Approximate values from a learned model for real and hypothetical materials (not simulated directly)

At the ML-DFT (r2SCAN) level, the (01-12) surface of RhTlF6 (R-3) (from the bulk band edges) shows an ionization potential (IP) of 8.18 eV.
At the ML-DFT (r2SCAN) level, the (10-1) surface of ZrTiO4 (P2/c) (from the bulk band edges) shows an ionization potential (IP) of 7.21 eV.
At the ML-DFT (r2SCAN) level, the (111) surface plane of cubic CuSnF6 (Fd-3m) (from the bulk band edges) shows an ionization potential (IP) of 8.45 eV.
At the ML-hybrid DFT (HSE06) level, the (010) surface plane of orthorhombic silver antimony sulfide (AgSbS2) (Fdd2) (from the bulk band edges) shows an ionization potential (IP) of 5.54 eV.
At the ML-r2SCAN+rVV10 level, the (001) surface plane of monoclinic ordered Rb0.4Na0.6Br (C2/m) (from the bulk band edges) shows an ionization potential (IP) of 6.04 eV.
According to ML-hybrid DFT (HSE06), the (01-12) surface plane of trigonal potassium hexafluorogermanate (from the bulk band edges) has an ionization potential (IP) of 10.47 eV.
According to ML-hybrid DFT (HSE06), the (130) surface plane of orthorhombic BaSbO2Cl (Cmcm) (from the bulk band edges) has an ionization potential (IP) of 5.48 eV.
According to ML-r2SCAN+rVV10, the (0001) surface of Pb4S7O (P6522) (from the bulk band edges) has an ionization potential (IP) of 5.16 eV.